Compound	Symmetry	Theory	Result
Sc₄RbInO	Cmcm	ML-r²SCAN	interband ε_2 at 1.25 eV 22.1
La₂Sc₄CuSb₃	P4̄m2	ML-r²SCAN	density of states at the Fermi level with spin-orbit coupling 0.69 per eV per atom